At the ML-r²SCAN+rVV10 level, Mo(110) on CaTiO3(001) (orthorhombic perovskite structure) (remark: this method failed a lab check) shows an ideal work of separation (W_sep) of 1.95 J m⁻².
At the ML-r²SCAN+rVV10 level, InNb₈Na [No. 51] shows a predicted E_gap of 0.00 eV.
According to ML-r²SCAN+rVV10, ScFeSe₃ [No. 12] has a predicted E_gap of 0.42 eV.
According to ML-r²SCAN+rVV10, AgMg(110) on LaAlO3(11−20) (rhombohedral perovskite structure) (remark: this method failed a lab check) has an ideal work of separation (W_sep) of 1.10 J m⁻².